Estimates, from a fitted model

Columns: ML-estimated mean atomic volume [Å³]; ML-estimated bulk modulus [GPa]; ML-estimated Young modulus [GPa]; ML-estimated coefficient of thermal conductivity [W/(m K)]
KHTiS₂O₄F₂ 14.42, 26, 39.3, 1.24
F₈Ga₄₁ 18.73, 60, 82, 18.1
Se₁₆H₁₂O₂ 18.08, 13, 17.1, 1.10
Sb₂.₇Bi₀.₃WC₆O₆F₁₇ 15.70, 12, 15.9, 1.25
BaHfCl₆ 27.6, 23, 28.4, 0.89
Sr0.9Ce0.1 53.4, 13, 14.9, 5.3
Eu₂Te₃O₁₂ 13.34, 100, 130, 3.83
Y₅P₂ 25.8, 67, 96, 1.89